Learned estimates of DFT results.

[ML-GW (G₀W₀@r2SCAN)] WTeSe (P63mc): predicted bandgap = 1.3 eV
[ML-r2SCAN+rVV10 with HSE06 band edges] Ni(111) on MgGa2O4(001) (spinel structure): barrier height ΦBn = 1.7 eV